Crystal; Method; Remark; Threshold shift [V]
(Al,Sc)Ox-inserted amorphous SiO₂/HfO₂ (inserted cations: 50% Al, 50% Sc); ML-r²SCAN; "a learned potential made the glass; this method failed a lab check; the HfO2 is largely crystalline"; -0.018
(Lu,Ti)Ox-inserted amorphous SiO₂/HfO₂ (inserted cations: 50% Lu, 50% Ti); ML-r²SCAN; "a learned potential made the glass; this method failed a lab check; the HfO2 is largely crystalline"; -0.091
amorphous SiO2/HfO2 with an oxide layer of 75% Sr and 25% Pb; ML-r²SCAN; "a learned potential made the glass; this method failed a lab check; the HfO2 is largely crystalline"; -1.155
amorphous SiO2/HfO2 with an oxide layer of 75% Lu and 25% Ce; ML-r²SCAN; "a learned potential made the glass; this method failed a lab check; the HfO2 is largely crystalline"; -0.321
amorphous SiO2/HfO2 with an oxide layer of B; ML-r²SCAN; "a learned potential made the glass; this method failed a lab check; the HfO2 is largely crystalline"; -0.140
amorphous SiO2/HfO2 with an oxide layer of Th, at 10.9×10¹⁴ cations/cm²; ML-r²SCAN; "a learned potential made the glass; this method failed a lab check; the HfO2 is largely crystalline"; -0.413
(Sc,Ta)Ox-inserted amorphous SiO₂/HfO₂ (inserted cations: 75% Sc, 25% Ta); ML-r²SCAN; "a learned potential made the glass; this method failed a lab check; the HfO2 is largely crystalline"; -0.100
amorphous SiO2/HfO2 with an oxide layer of 75% Lu and 25% V; ML-r²SCAN; "a learned potential made the glass; this method failed a lab check; the HfO2 is largely crystalline"; -0.171
(Tc,In)Ox-inserted amorphous SiO₂/HfO₂ (inserted cations: 75% Tc, 25% In); ML-r²SCAN; "a learned potential made the glass; this method failed a lab check; the HfO2 is largely crystalline"; -0.183
(Na,Pr)Ox-inserted amorphous SiO₂/HfO₂ (inserted cations: 75% Na, 25% Pr); ML-r²SCAN; "a learned potential made the glass; this method failed a lab check; the HfO2 is largely crystalline"; -1.386
(La,Sc)Ox-inserted amorphous SiO₂/HfO₂ (inserted cations: 75% La, 25% Sc); ML-r²SCAN; "a learned potential made the glass; this method failed a lab check; the HfO2 is largely crystalline"; -0.540
amorphous SiO2/HfO2 with an oxide layer of 75% La and 25% Ca; ML-r²SCAN; "a learned potential made the glass; this method failed a lab check; the HfO2 is largely crystalline"; -0.736